These calculated values have been blurred a little, so none is exact

compound & space group & case & theory & remark & result \\
\hline
Al2O3 & - & interstitial Au atom, q = -1, corundum & approximate HSE06 & In r2SCAN a form with the displaced host atom further from the guest, or the host further rearranged, lies up to 0.1 eV below the lowest compact form & migration enthalpy (in all three dimensions) 1.27 eV \\
monoclinic HfO2 & - & interstitial N next to substitutional Sn on the Hf site & approximate HSE06 & N_i can rearrange into a lower defect & binding energy (attraction positive) for Sn_Hf(0) + N_i(+2) → Sn_Hf–N_i(+2) 0.15 eV \\
Si & - & Bi on the Si site paired with a Si vacancy carrying total charge -1, diamond-cubic, unpaired electrons: 2 & approximate HSE06 & If the spin changes on the way, to 0 unpaired electrons, the barrier in r2SCAN could be as low as 1.65 eV; If the spin changes on the way, to 0 unpaired electrons, the barrier in HSE06 could be as low as 1.52 eV & migration barrier (in all three dimensions) 2.03 eV \\
monoclinic ZrO2 & - & Sr on Zr's site next to interstitial H & approximate HSE06 & - & binding energy for E_F pinned at mid-gap 0.28 eV \\
MgO & Fm-3m & Mn migration by the interstitial mechanism, rock-salt, charge +2, unpaired electrons: 5 & approximate r2SCAN & - & hopping barrier for long-range diffusion (in all three dimensions) 1 eV \\
bixbyite In2O3 & - & Zr_In-O_i pair & approximate HSE06 & - & binding energy (positive if they attract) (Zr_In(+1) + O_i(+1) → Zr_In–O_i(+2)) 0.13 eV \\
4H-SiC & P63mc & complex of Al on the Si site and P on the C site & approximate HSE06 & - & energy lowering upon pairing, Al_Si(-1) + P_C(+1) → Al_Si–P_C(0) 0.36 eV \\
bulk 2H-WS2 & - & Mo_W-N_S complex & approximate HSE06 & - & binding energy evaluated at the conduction band's bottom -0.07 eV \\
HfZrO4 & Pc & C in place of one O atom paired with a vacancy on the O site, an ordered alloy & approximate HSE06 & the host may rearrange around C_O–v_O(+6); C_O–v_O(+6) may not be converged; the host may rearrange around C_O(+4) & pair binding energy (C_O(+4) + v_O(+2) → C_O–v_O(+6)) -0.35 eV \\
tetragonal SrTiO3 & - & interstitially diffusing Ge [+4] & approximate r2SCAN & - & energy barrier for diffusion (excluding formation) (in all three dimensions) 1.1 eV \\
zinc-blende CdTe & - & Ag interstitial in charge state +1 & approximate r2SCAN & - & activation energy for migration (in all three dimensions) 0.06 eV \\
cubic BAs & F-43m & substitutional Si on the As sublattice paired with a B vacancy & approximate HSE06 & at or just beyond a band edge in HSE06 & thermodynamic charge transition level (+1/0) from the valence band 0.14 eV \\